Machine-learning estimates, not calculations

## I41md NbP(101) on I41/amd TbPO4(100)
ML-estimated r²SCAN+rVV10 results
remark: this method failed a lab check: work of separation
work of interfacial separation: 1.12 J m⁻²

## Ga (010)/VB (111) interface
ML-estimated r²SCAN+rVV10 results
remark: this method has passed no lab check, and failed one on pairs that react
work of separation (WoS): 2.72 J m⁻²

## α-Al (110) on a cubic Ta3Al2C (100) substrate
ML-estimated r²SCAN+rVV10 results
work of interfacial separation: 3.51 J m⁻²

## α-Pt2Si (101) on a trigonal Zr5Te6 (10-10) substrate
ML-estimated r²SCAN+rVV10 results
work of interfacial separation: 1.88 J m⁻²